# Values estimated by a neural network for possibly hypothetical materials (not calculations)

Au(001) deposited on Mo5Si3(101)
functional: ML-r2SCAN+rVV10
remark: this method failed a lab check
work of separation (WoS): 3.0 J/m²

Rh(111) deposited on Al-ended Ti3AlC2(0001)
functional: ML-r2SCAN+rVV10
remark: this method failed a lab check
work of separation (WoS): 4.9 J/m²

V(110) deposited on MgCO3(10−14)
functional: ML-r2SCAN+rVV10
remark: this method failed a lab check
work of separation (WoS): 1.1 J/m²

CuPd(110) on MgTiO3(10−14) (ilmenite structure)
functional: ML-r2SCAN+rVV10
remark: this method failed a lab check
work of separation (WoS): 1.1 J/m²

Sc(0001) on MgTiO3(10−14) (ilmenite structure)
functional: ML-r2SCAN+rVV10
remark: this method failed a lab check
work of separation (WoS): 2.5 J/m²

Nb(110) deposited on YF3(111)
functional: ML-r2SCAN+rVV10
remark: this method failed a lab check
work of separation (WoS): 1.0 J/m²

CuZn(110) deposited on Sr-ended SrHfO3(101)
functional: ML-r2SCAN+rVV10
remark: this method failed a lab check
work of separation (WoS): 1.1 J/m²

Sr(111) deposited on MgWO4(010)
functional: ML-r2SCAN+rVV10
remark: this method failed a lab check
work of separation (WoS): 1.2 J/m²

NiAl(110) deposited on quartz-type SiO2(0001)
functional: ML-r2SCAN+rVV10
remark: this method failed a lab check
work of separation (WoS): 0.3 J/m²

Na(110) deposited on SnO2(110)
functional: ML-r2SCAN+rVV10
remark: this method failed a lab check
work of separation (WoS): 1.8 J/m²

Al(001) deposited on rutile-type SiO2(110)
functional: ML-r2SCAN+rVV10
remark: this method failed a lab check
work of separation (WoS): 0.9 J/m²

Re(0001) deposited on CaO(001)
functional: ML-r2SCAN+rVV10
remark: this method failed a lab check
work of separation (WoS): 1.0 J/m²